# Neural-network predictions for known or invented materials (not simulated directly)

MnNiSn6RhAu6 (I-4m2, #119)
functional: ML-r2SCAN meta-GGA
ε2^inter(2 eV): 19.7

Rh3B (P6322, #182)
functional: ML-r2SCAN meta-GGA
ε2^inter(2 eV): 23.6

Zn4SF3 (I4/mmm, #139)
functional: ML-r2SCAN meta-GGA
ε2^inter(2 eV): 1.24

MgRh6Te4 (P-6m2, #187)
functional: ML-r2SCAN meta-GGA
ε2^inter(2 eV): 20.4

La3Al4CuPt3 (I-43m, #217)
functional: ML-r2SCAN meta-GGA
ε2^inter(2 eV): 18.2

Mg15Ag10BPt7 (Amm2)
functional: ML-r2SCAN meta-GGA
ε2^inter(2 eV): 10.7

Pr2PdZn3Nb4 (P-4m2)
functional: ML-r2SCAN meta-GGA
ε2^inter(2 eV): 24.1

AuSnS2 (I-4m2, #119)
functional: ML-r2SCAN meta-GGA
ε2^inter(2 eV): 6.8

Ca3Pd2Ag2 (Cmmm, #65)
functional: ML-r2SCAN meta-GGA
ε2^inter(2 eV): 8.6

YMn2B2 (I4/mmm, #139)
functional: ML-r2SCAN meta-GGA
ε2^inter(2 eV): 19.1

Mg2Co5B4 (Fmmm, #69)
functional: ML-r2SCAN meta-GGA
ε2^inter(2 eV): 16.7

CaY12Ti3Rh8 (Imm2, #44)
functional: ML-r2SCAN meta-GGA
ε2^inter(2 eV): 15.8

ScMgRuPt (F-43m, #216)
functional: ML-r2SCAN meta-GGA
ε2^inter(2 eV): 13.4

YHfGe3 (I4mm)
functional: ML-r2SCAN meta-GGA
ε2^inter(2 eV): 26.3

Lu3Rh4In (P4/mmm)
functional: ML-r2SCAN meta-GGA
ε2^inter(2 eV): 11.7

Ni2CoSi (F-43m, #216)
functional: ML-r2SCAN meta-GGA
ε2^inter(2 eV): 15.3

V5Mg2Ga (Pbam, #55)
functional: ML-r2SCAN meta-GGA
ε2^inter(2 eV): 23.9

Ba3Sr2 (P21/m)
functional: ML-r2SCAN meta-GGA
ε2^inter(2 eV): 7.2

Pd8Ge2Al (C2/m, #12)
functional: ML-r2SCAN meta-GGA
ε2^inter(2 eV): 16.9

HfPt2Al3 (Pmc21, #26)
functional: ML-r2SCAN meta-GGA
ε2^inter(2 eV): 19.7

Sc2PdGa2 (P4/mbm, #127)
functional: ML-r2SCAN meta-GGA
ε2^inter(2 eV): 17.1

La3Rh2Sn4 (C2/m, #12)
functional: ML-r2SCAN meta-GGA
ε2^inter(2 eV): 16.4

YZrIr2Ga4 (Amm2, #38)
functional: ML-r2SCAN meta-GGA
ε2^inter(2 eV): 18.8

Ba8Ni3As (P-3, #147)
functional: ML-r2SCAN+rVV10
ε2^inter(2 eV): 10.1

ScNi9In2 (R-3m, #166)
functional: ML-r2SCAN meta-GGA
ε2^inter(2 eV): 19.6

CrMnCoGa (Ia-3)
functional: ML-r2SCAN meta-GGA
ε2^inter(2 eV): 19.6

Sr3Ta2Ti6Ru6C14 (R-3, #148)
functional: ML-r2SCAN meta-GGA
ε2^inter(2 eV): 16.8

O2Au4Si5 (C2/m, #12)
functional: ML-r2SCAN meta-GGA
ε2^inter(2 eV): 16.6

Sr14Co6Ge23Ir7C (Immm, #71)
functional: ML-r2SCAN meta-GGA
ε2^inter(2 eV): 14.7

ScIr4B (P6/mmm, #191)
functional: ML-r2SCAN meta-GGA
ε2^inter(2 eV): 28.4

Ca2PdCuBi2 (P-6m2, #187)
functional: ML-r2SCAN+rVV10
ε2^inter(2 eV): 14.4

Hf2CoGa3 (P63/mmc, #194)
functional: ML-r2SCAN meta-GGA
ε2^inter(2 eV): 20.0